# Output of a DFT surrogate for materials that may not exist

Task: estimate the ML-HSE06 with spin-orbit coupling where it matters, over all directions result for triclinic C₅H₈O₅N₂ (space group P1̄).
Answer: electron effective mass m* 5 m₀

Q: What does ML-PBEsol give for a tetragonal AgHf₂Cu(101) slab (space group I4/mmm)?
A: The surface formation energy is 2.0 J/m^2.

Q: What does ML-r2SCAN give for EuMgNiH4 (space group P213)?
A: The modulus of rigidity is 32 GPa.

Task: estimate the ML-r2SCAN+rVV10 result for amorphous Ni57Zr43 oxynitride with 50% N (remark: a learned potential made the glass).
Answer: formation energy E_f -1.7 eV/atom

Q: What does ML-r2SCAN give for tetragonal CuGa₃Sr₅F₁₆ (space group I4̄)?
A: The effective mass (holes) is 20 m₀.

Task: estimate the ML-HSE06 result for an antimony-on-tin substitution (Sb(Sn)) in orthorhombic SnZnBaS₄ (space group Fdd2) (remark: further charges may be stable).
Answer: (0/-1) thermodynamic transition level above the valence band edge 2.2 eV

Task: estimate the ML-HSE06 result for monoclinic Al₃P₃N₈ (space group C2).
Answer: formation enthalpy -0.9 eV/atom

Q: What does ML-HSE06 give for SrLaAlS4 (space group P21/m)?
A: The ε∞ is 5.0.

Q: What does ML-HSE06+SOC give for In0.375Ga0.625As0.3125P0.6875/Al0.75Ga0.25P0.875Sb0.125 on GaP(001) (remark: this method failed a lab check)?
A: The valence band discontinuity ΔEv (positive if higher in In₀.₃₇₅Ga₀.₆₂₅As₀.₃₁₂₅P₀.₆₈₇₅) is 0.3 eV.

Q: What does ML-r2SCAN give for a dilute Co solute in Cu (space group Fm-3m)?
A: The solution energy referenced to the solute's elemental chemical potential is 0.5 eV.

Task: estimate the ML-r2SCAN result for triclinic Cd₂LiK₄Si₃Te₆Se₄ (space group P1̄).
Answer: electronic part of the relative permittivity at the r²SCAN level 5.1

Task: estimate the ML-r2SCAN+rVV10 with HSE06 band edges result for the rhombohedral CaSnF₆(011̄2)/α-BiTaO₄(100) heterointerface.
Answer: valence band discontinuity ΔEv (positive if higher in CaSnF₆) -3.4 eV